1. YScO3 (P63/mmc), (10-11) surface, from the bulk band edges: ML-r2SCAN meta-GGA ionization potential 4.9 eV
2. La3AuO6 (Cmc21), (110) surface, from the bulk band edges: ML-HSE06 hybrid DFT ionization potential 5.5 eV
3. (100)-oriented AgIn2AsTe2 surface (I-4m2, tetragonal), from the bulk band edges: ML-HSE06 hybrid DFT ionization potential 5.2 eV
4. (11-20)-oriented ordered Rb0.5K0.5TaO3 surface (R3m, rhombohedral), from the bulk band edges: ML-HSE06 hybrid DFT ionization potential 7.4 eV
5. (11-20)-oriented LiSr3NbO6 surface (R-3c, rhombohedral), from the bulk band edges: ML-HSE06 hybrid DFT ionization potential 4.5 eV
6. BrF5 (bromine pentafluoride) (Cmc21, orthorhombic), (010) facet, from the bulk band edges: ML-r2SCAN meta-GGA ionization potential 9.7 eV
7. Ca3(AsO4)2 (tricalcium arsenate) (C2/c, monoclinic), (010) facet, from the bulk band edges: ML-HSE06 hybrid DFT ionization potential 8.1 eV
8. (101)-oriented Ba3LaScO6 surface (P21/c, monoclinic), from the bulk band edges: ML-HSE06 hybrid DFT ionization potential 4.3 eV
9. (001)-oriented BaGeTe3 surface (C2/m, monoclinic), from the bulk band edges: ML-r2SCAN+rVV10 ionization potential 4.5 eV
10. Tm(SeO3)Br (Pnma), (001) surface, from the bulk band edges: ML-r2SCAN meta-GGA (remark: 4f levels left out) ionization potential 7.6 eV
11. (1-11)-oriented Na2SeO4·8H2O surface (P-1, triclinic), from the bulk band edges: ML-r2SCAN+rVV10 ionization potential 7.0 eV
12. (110)-oriented Mg3Ta2O8 surface (C2/c, monoclinic), from the bulk band edges: ML-r2SCAN meta-GGA ionization potential 7.5 eV
13. (301)-oriented CsRbCN2 surface (Cm, monoclinic), from the bulk band edges: ML-HSE06 hybrid DFT ionization potential 3.6 eV
14. InBTeO6 (P42nm), (100) surface, from the bulk band edges: ML-r2SCAN meta-GGA ionization potential 8.6 eV
15. (100)-oriented Hf15SiO32 surface (Im-3m, cubic), from the bulk band edges: ML-r2SCAN meta-GGA ionization potential 6.4 eV
16. (101)-oriented LaMoO4 surface (C2/c, monoclinic), from the bulk band edges: ML-HSE06 hybrid DFT ionization potential 5.3 eV
17. Tl2TcBr6 (Fm-3m), (111) surface, from the bulk band edges: ML-r2SCAN+rVV10 ionization potential 6.5 eV
18. (114)-oriented MnBeTe2 surface (I-42d, tetragonal), from the bulk band edges: ML-HSE06 hybrid DFT ionization potential 6.0 eV
19. (10-1)-oriented Bi2Al4S9 surface (P21/m, monoclinic), from the bulk band edges: ML-r2SCAN+rVV10 ionization potential 6.1 eV
20. InGaAs2 (P-4m2), (112) surface, from the bulk band edges: ML-HSE06 hybrid DFT ionization potential 5.2 eV
21. LaYS2F2 (P63mc), (0001) surface, from the bulk band edges: ML-r2SCAN meta-GGA ionization potential 5.9 eV
22. (101)-oriented RaGeP2 surface (I-42d, tetragonal), from the bulk band edges: ML-r2SCAN meta-GGA ionization potential 2.9 eV
23. (010)-oriented SrCoTe2O8 surface (Cmmm, orthorhombic), from the bulk band edges: ML-HSE06 hybrid DFT ionization potential 6.7 eV
24. MgSiO3 (magnesium metasilicate) (C2/c, monoclinic), (110) facet, from the bulk band edges: ML-HSE06 hybrid DFT ionization potential 8.6 eV